Estimates for ideal, clean interfaces

At the estimated r²SCAN+rVV10 level, ZrW$_2$(110) on Ti$_3$SiC$_2$(0001) shows a separation work of 5.47 J/m2.

According to estimated r²SCAN+rVV10, HfN(100) on LaOF(100) (remark: this method failed a lab check: work of separation) has a separation work of 1.22 J/m2.

According to estimated r²SCAN+rVV10, P-3m1 TiSe2(0001) on Fm-3m CoSi2(110) has a separation work of 1.02 J/m2.

At the estimated r²SCAN+rVV10 level, Ibam V6Si5(010) on P-6m2 WC(10-11) shows a separation work of 4.64 J/m2.